Predictions of a model fitted to DFT for known or invented materials (not calculations).

Task: estimate the ML-r2SCAN result for GeHf2Pd6Ru6Zr6 in I4/mmm, No. 139.
Answer: energy of the lowest plasmon mode 12.4 eV

Task: estimate the ML-r2SCAN result for Bi2Ta3V in R-3m.
Answer: energy of the lowest plasmon mode 18.6 eV

Task: estimate the ML-r2SCAN+rVV10 result for BiFGa3 in Cmmm, No. 65.
Answer: energy of the lowest plasmon mode 13.0 eV

Q: What does ML-r2SCAN give for GeLu5Pb3 in Cmc2_1, No. 36?
A: The energy of the lowest plasmon mode is 14.3 eV.

Q: What does ML-r2SCAN give for In6Fe8Sn in R-3?
A: The energy of the lowest plasmon mode is 13.6 eV.

Q: What does ML-r2SCAN+rVV10 give for Ca2CuNi in R3m, No. 160?
A: The energy of the lowest plasmon mode is 7.5 eV.

Q: What does ML-r2SCAN give for SrIr4O8 in I4/m?
A: The energy of the lowest plasmon mode is 7.6 eV.

Q: What does ML-r2SCAN give for B6Co20Zn3 in Fm-3m, No. 225?
A: The energy of the lowest plasmon mode is 17.8 eV.